Surrogate-model predictions (not first-principles results).

ML-r²SCAN+rVV10 run on Hf2Ta2O9 in #10, (100) surface plane finished: surface formation energy = 1.10 J m-2
ML-DFT (r2SCAN) run on TaW2ReS8 in #36, (100) surface plane finished: surface formation energy = 0.08 J m-2